Predictions of a model fitted to DFT for known or invented materials (not calculations):

According to ML-r²SCAN, K3Li(CN)4 (space group R3c) has a B/G of 3.1.